To the reader: each result here is what a machine-learned model estimates the named functional would give, not a calculation or measurement. Some random noise has been added.

The surrogate r2SCAN+rVV10 number for the relaxed work of adhesion of W(110) deposited over 0.82 ML of B on TiC(110) (rock salt structure) (remark: this method has passed no lab check, and failed one on pairs that react) is 3.8 J/m2.
Evaluating the relaxed interfacial work of separation for an interface holding a sheet density of 6.6e14 Mn atoms per cm² between Na(110) and rock salt-type BaO(001) (remark: not checked against measurements) with surrogate r2SCAN gives 0.93 J/m².
For Cd(0001) on FeSi-type RhSi(001) with 3.7e14 Cl atoms per square centimetre between them (remark: not checked against measurements), surrogate r2SCAN gives the relaxed adhesion energy (work per area to split the interface, minimized over which surface keeps the impurity) as 0.8 J/m2.
In surrogate r2SCAN, the relaxed interfacial work of separation associated with the Fe(110)/rock salt-type NaCl(110) junction incorporating Cr at a coverage of 0.75 ML (remark: not checked against measurements) is 0.56 J/m2.
Result for the Ni(111)/polar orthorhombic hafnia-type ZrO2(100) interface after the addition of 6.5e14 atoms/cm² of N (remark: this method failed a lab check: a work of adhesion's change between two substrates), surrogate r2SCAN+rVV10 level, impurity-modified work of separation: 0.8 J/m2.
The entry for monoclinic tungsten trioxide-type WO3(001) coated with Os(0001), with C at a coverage of 0.18 ML at the boundary (remark: this method failed a lab check: a work of adhesion's change between two substrates) records the surrogate r2SCAN+rVV10 separation energy per unit area (after relaxation, impurity kept on the side that minimizes the energy) as about 0.86 J/m².
Using surrogate r2SCAN, we find that the film-substrate work of separation (including relaxation, with the impurity remaining on the surface where it is more stable) for Zn(0001) on Ta2C(01-12) (anti-CdI2 structure) with C at an areal density of 11.0 nm^-2 trapped beneath the film (remark: not checked against measurements) is 2.0 J/m².
In surrogate r2SCAN+rVV10, the relaxed separation work associated with Ti-ended Mn5Si3-type Ti5Si3(10-11) coated with TiAl(101), with 12.3 atoms of Cr per square nanometre at the boundary (remark: this method has passed no lab check, and failed one on pairs that react) is about 4.19 J/m2.
